# Values estimated by a neural network for possibly hypothetical materials (not calculations)

Calculations on a CuZn(110) coating on TiO2(001) (brookite structure) with ML-r2SCAN+rVV10 with HSE06 band edges yield an electron barrier of 0.49 eV.